Estimates from a network trained on simulations for materials that may not exist (not first-principles results).

Crystal & Space group & Theory & Lattice vibrational free energy at 600 K [meV/atom] \\
\hline
BaSbTeO6 & P312, #149 & ML-r2SCAN meta-GGA & -70 \\